Estimated by a model fitted to DFT

- beta-Si3N4 (P63/m), Mg on Si's site next to Nb on Si's site: ML-estimated HSE06 (remark: shallow levels aren't counted) (0/-1) level relative to the valence band maximum 0.84 eV